Estimated by a model fitted to DFT

Crystal  Space group  System  Theory  Remark  Result
rutile GeO2  P42/mnm  Y on Ge's site next to interstitial vanadium (V, which isn't a vacancy)  estimated HSE06  shallow levels aren't counted  trap level E_t − E_v (1+/0) 3.17 eV
beta-silicon nitride  -  hafnium incorporated on the silicon sublattice paired with a vanadium interstitial  ML-HSE06  -  binding energy E_b for Fermi level at the valence band maximum (positive = bound) 0.34 eV
rhombohedral LaAlO3  -  W on La's site next to interstitial Ni  ML-HSE06  -  Fermi-level-dependent binding energy at mid-gap 0.52 eV
TiO2  P42/mnm  Co in interstitial configuration carrying total charge +1, rutile  surrogate r2SCAN  -  kinetic barrier to long-range diffusion 0.74 eV
molybdenite (MoS2)  P63/mmc  nearest-neighbour configuration of the N_S substitutional defect and a vacant Mo site  ML-estimated HSE06  shallow levels aren't counted  (0/-1) level measured from the valence band maximum 0.16 eV
zinc-blende GaP  F-43m  Na on Ga's site next to interstitial Cl  ML-estimated HSE06  -  binding energy (positive if they attract) (Fermi level at the conduction band's bottom) -0.09 eV
wurtzite ZnO  P63mc  complex of Mg at a Zn site and a Ta_Zn substitution  ML-estimated HSE06  -  binding energy of the complex formed via Mg_Zn(0) + Ta_Zn(+2) → Mg_Zn–Ta_Zn(+2) 0.03 eV
germanium  -  C in place of one Ge atom paired with a Be interstitial  ML-HSE06  -  fixed-charge binding energy (q = 0) 0.95 eV